- triclinic Ba3BP3O12 (space group P1): ML-DFT-r2SCAN high-frequency dielectric constant 2.72